Machine-learning estimates for possibly hypothetical materials.

Compound; Space group; Functional; vF,rms [×10⁵ m/s]
hexagonal Er₃Hf₂La₃Mn₇Sn₃; No. 186; ML-r2SCAN meta-GGA; 1.4